A fitted model's guesses for possibly hypothetical materials (not first-principles results).

With ML-r²SCAN+U, we obtain for Ni₃(GaO₃)₂ (space group Pnnm, No. 58) an estimated electronic band gap of 2.59 eV.

With ML-r²SCAN with HSE06 band edges, we obtain for the N_F defect in PtF₄ (space group Fdd2, No. 43) (remark: further charges may be stable) a (-1/0) defect level above the top of the valence band of 2.96 eV.